Surrogate-model predictions

With ML-predicted DFT-HSE06, we obtain for a W–Cu defect pair (W_Hf–Cu_i) in ordered Hf0.5Zr0.5O2 in Pc (alloy with ordered site occupancy) (remark: shallow levels aren't counted) an ε(3-/4-) − E_v of 5.28 eV.
With estimated DFT-HSE06, we obtain for a Nb–vacancy defect pair (Nb_Si–V_Si) in low quartz (SiO2) (remark: shallow levels aren't counted) an ε(2-/3-) − E_v of 5.41 eV.
With ML-estimated DFT-HSE06, we obtain for a Ca–Ca defect pair (Ca_Hf–Ca_Hf) in baddeleyite-type HfO2 (remark: shallow levels aren't counted) an ε(2-/4-) − E_v of 2.04 eV.
With ML-predicted DFT-HSE06, we obtain for a C–Li defect pair (C_i–Li_i) in Si (remark: shallow levels aren't counted) an ε(0/-) − E_v of 1.05 eV.
With surrogate DFT-HSE06, we obtain for an Ag–P defect pair (Ag_C–P_Si) in 4H-SiC in P6_3mc (remark: shallow levels aren't counted) an ε(0/-) − E_v of 1.71 eV.
With ML-predicted DFT-HSE06, we obtain for a vacancy–N defect pair (V_Ga–N_i) in GaN (remark: shallow levels aren't counted) an ε(-/2-) − E_v of 2.63 eV.
Calculations on an Y–C defect pair (Y_Al–C_i) in AlN with surrogate DFT-HSE06 (remark: shallow levels aren't counted) yield an ε(-/2-) − E_v of 3.83 eV.
Calculations on a La–Mn defect pair (La_B–Mn_i) in h-BN in P6_3/mmc with ML-DFT-HSE06 (remark: shallow levels aren't counted) yield an ε(2+/+) − E_v of 1.87 eV.
Calculations on a Zr–F defect pair (Zr_B–F_i) in cubic BAs in F-43m with ML-predicted DFT-HSE06 (remark: shallow levels aren't counted) yield an ε(2+/0) − E_v of 0.05 eV.
With ML-predicted DFT-HSE06, we obtain for P on C's site next to Pt on C's site in C in Fd-3m (remark: shallow levels aren't counted) an ε(0/-) − E_v of 2.99 eV.
With ML-DFT-HSE06, we obtain for Si on Sn's site next to Zr on Sn's site in rutile SnO2 in P42/mnm (remark: shallow levels aren't counted) an ε(+/0) − E_v of 0.65 eV.
With ML-predicted DFT-HSE06, we obtain for a vacancy–F defect pair (V_Te–F_i) in ZnTe (remark: shallow levels aren't counted) an ε(+/-) − E_v of 1.38 eV.
Calculations on a Cl–N defect pair (Cl_Ge–N_i) in Ge with surrogate DFT-HSE06 (remark: shallow levels aren't counted) yield an ε(+/0) − E_v of 0.53 eV.
Calculations on a Ca–Te defect pair (Ca_Al–Te_O) in alpha-Al2O3 in R-3c with ML-estimated DFT-HSE06 (remark: shallow levels aren't counted) yield an ε(+/0) − E_v of 2.35 eV.
Calculations on a N–C defect pair (N_S–C_i) in 2H-MoS2 in P6_3/mmc with ML-DFT-HSE06 (remark: shallow levels aren't counted) yield an ε(+/-) − E_v of 1.36 eV.
Calculations on a Fe–Ti defect pair (Fe_Ga–Ti_Ga) in GaAs with estimated DFT-HSE06 (remark: shallow levels aren't counted) yield an ε(+/0) − E_v of 0.19 eV.